Machine-learning estimates, not calculations

Compound & Space group & Case & Theory & Remark & Result \\
\hline
monoclinic HfO2 & P21/c & Fe_Hf-Si_Hf complex & surrogate HSE06 & shallow levels aren't counted & transition level above valence band (-3/-4) 5.46 eV \\
α-Al2O3 & - & nearest-neighbor pair of interstitial lithium and a carbon atom occupying an aluminum site & ML-estimated HSE06 & shallow levels aren't counted & energy of the +2/0 transition above the valence band top 4.32 eV \\